Surrogate-model predictions

ML-HSE06 run on zinc-blende SiC, S replacing a Si atom beside Pt on the C site finished: binding energy (positive if they attract) (Pt_C(0) + S_Si(+2) → Pt_C–S_Si(+2)) = 1.5 eV
ML-HSE06 run on HfO2, Mg atom at an interstitial site in charge state 0, monoclinic finished: long-range migration barrier = 2.22 eV